Estimates for ideal, clean interfaces

| Formula | Method | Remark | Result |
|---|---|---|---|
| hexagonal hafnium(10-10) on an orthorhombic yttrium monosilicide (111) substrate | estimated r2SCAN+rVV10 | - | interface separation energy 2.8 J m⁻² |
| cubic Cu3Au(100) on a cubic cesium hexachlorostannate (111) substrate | estimated r2SCAN+rVV10 | this method failed a lab check: work of separation | interface separation energy 1.1 J m⁻² |
| trigonal SrZn2As2(10-11) on a rhombohedral cesium oxide (10-14) substrate | estimated r2SCAN+rVV10 | - | interface separation energy 0.8 J m⁻² |
| tetragonal indium(110) on a tetragonal Ca4As2O(101) substrate | estimated r2SCAN+rVV10 | this method failed a lab check: work of separation | interface separation energy 1 J m⁻² |
| cubic Mg3NF3(100) on a cubic LuNiSb(110) substrate | estimated r2SCAN+rVV10 | - | interface separation energy 0.9 J m⁻² |
| P63/mmc PdTe(10-10) on Cmcm CaAg(010) | estimated r2SCAN+rVV10 | - | interface separation energy 1.7 J m⁻² |
| tetragonal HfSiS(001) on an orthorhombic Pd3Te2(010) substrate | estimated r2SCAN+rVV10 | - | interface separation energy 0.9 J m⁻² |
| hexagonal cobalt(10-10) on a monoclinic Ta2Se3(10-1) substrate | estimated r2SCAN+rVV10 | - | interface separation energy 1.3 J m⁻² |
| monoclinic Cu6Sn5(100) on a rhombohedral barium hexafluorotitanate (01-12) substrate | estimated r2SCAN+rVV10 | this method failed a lab check: work of separation | interface separation energy 0.4 J m⁻² |
| orthorhombic ruthenium diboride (001) on a cubic lead sulfide (100) substrate | estimated r2SCAN+rVV10 | this method failed a lab check: work of separation | interface separation energy 1.7 J m⁻² |
| Pm-3m UO3(110) on P4/nmm NdOCl(001) | estimated r2SCAN+rVV10 | - | interface separation energy 0.9 J m⁻² |
| CuAu(101)–C40-type niobium disilicide (11−21) interface | estimated r2SCAN+rVV10 | this method has passed no lab check, and failed one on pairs that react | work of interfacial separation per unit area 2.8 J m⁻² |
| monoclinic Cu2SiS3(010) on a tetragonal Ag2BaGeS4(110) substrate | estimated r2SCAN+rVV10 | - | interface separation energy 0.6 J m⁻² |
| cubic erbium arsenide (100) on a cubic TiW(100) [bcc (100)] substrate | estimated r2SCAN+rVV10 | - | interface separation energy 2.4 J m⁻² |
| cubic copper(110) on a rhombohedral MgPdF6(01-12) substrate | estimated r2SCAN+rVV10 | this method failed a lab check: work of separation | interface separation energy 2.9 J m⁻² |
| C2/m BiSe2(100) on R-3m NaInSe2(10-14) | estimated r2SCAN+rVV10 | - | interface separation energy 0.5 J m⁻² |